# A fitted model's guesses

ML-r²SCAN gives the tantalum germanide TaGe₃ [P-1, #2] an E_coh per atom of 4.97 eV/atom.
ML-r²SCAN gives TaNi14Al [P4/mmm] an E_coh per atom of 4.92 eV/atom.
ML-r²SCAN predicts that Ge₂Zr₁₇Cu₆Ga₃Ti₂₅S₄ [Amm2, #38] has an E_coh per atom of 5.14 eV/atom.
ML-r²SCAN predicts that Ba8Ag [Cmcm] has an E_coh per atom of 2.14 eV/atom.
ML-r²SCAN gives intermetallic Fe₃Pd₃Ir₂ [Im-3m, #229] an E_coh per atom of 5.15 eV/atom.
ML-r2SCAN+rVV10 predicts that the rubidium thallium chloride Rb₅TlCl₆ [C2/m, #12] has an E_coh per atom of 3.29 eV/atom.
ML-r²SCAN gives the gallium aluminum vanadium sulfide Ga₁₄AlVS₂₄ [P1, #1] an E_coh per atom of 3.83 eV/atom.
ML-r2SCAN+rVV10 predicts that the rubidium silver niobium oxide Rb₂AgNbO₄ [Fddd, #70] has an E_coh per atom of 4.91 eV/atom.
ML-r²SCAN gives intermetallic La₂Rh₃Au [R-3m, #166] an E_coh per atom of 5.39 eV/atom.
ML-r²SCAN predicts that Y4Co7Tl6 [Im-3m] has an E_coh per atom of 3.67 eV/atom.
ML-r²SCAN predicts that Ni₂LiSiP [P4/nmm, #129] has an E_coh per atom of 4.32 eV/atom.
ML-r²SCAN gives the magnesium scandium aluminum oxide MgSc₄Al₂O₁₀ [P-42₁m, #113] an E_coh per atom of 6.69 eV/atom.
ML-r²SCAN predicts that the zirconium magnesium iridium silicide Zr₂MgIr₃Si₄ [P-4m2, #115] has an E_coh per atom of 6.16 eV/atom.
ML-r²SCAN predicts that MnCr2TiTe6 [R3] has an E_coh per atom of 3.40 eV/atom.
ML-r²SCAN predicts that Mg2Cu5B3 [P4/mbm] has an E_coh per atom of 4.12 eV/atom.
ML-r²SCAN predicts that intermetallic Ta₃Co₂Sn₇ [Cmmm, #65] has an E_coh per atom of 4.57 eV/atom.
ML-r²SCAN gives Ti₂SiB₂ [P-6m2, #187] an E_coh per atom of 6.16 eV/atom.
ML-r2SCAN+rVV10 gives AgMoAsS [R3m, #160] an E_coh per atom of 4.21 eV/atom.
ML-r²SCAN gives Fr2Ga3 [I4/mmm] an E_coh per atom of 2.27 eV/atom.
ML-r²SCAN gives Mn2NbVIr2 [P4/mmm] an E_coh per atom of 5.72 eV/atom.
ML-r²SCAN gives K3IO5 [Cm] an E_coh per atom of 3.20 eV/atom.
ML-r2SCAN+rVV10 predicts that Ga₄SiSb₂Te [I-42m, #121] has an E_coh per atom of 3.33 eV/atom.
ML-r²SCAN predicts that the silver rhodium sulfide AgRh₅S₈ [F-43m, #216] has an E_coh per atom of 4.33 eV/atom.
ML-r²SCAN gives InHfSbS5 [P21/m] an E_coh per atom of 4.21 eV/atom.
ML-r²SCAN gives Pd₃HgZr₂Y₂Ba [I-4m2, #119] an E_coh per atom of 4.40 eV/atom.
ML-r²SCAN gives TaScLaNaO₆ [C2/m, #12] an E_coh per atom of 6.78 eV/atom.
ML-r²SCAN predicts that the tin tungsten oxide SnW₂O₆ [P-31m, #162] has an E_coh per atom of 6.01 eV/atom.
ML-r2SCAN+rVV10 gives W6TeBr3Cl7 [R32] an E_coh per atom of 4.72 eV/atom.
ML-r²SCAN gives TiNb2B2 [P4/mbm] an E_coh per atom of 6.67 eV/atom.
ML-r²SCAN gives Al6Sn2ON [Fm-3m] an E_coh per atom of 4.08 eV/atom.
ML-r²SCAN gives the yttrium carbide Y₉C [C222₁, #20] an E_coh per atom of 4.61 eV/atom.
ML-r²SCAN predicts that the hafnium scandium aluminum carbide Hf₂Sc₂Al₃C₆ [P6₃/mmc, #194] has an E_coh per atom of 6.63 eV/atom.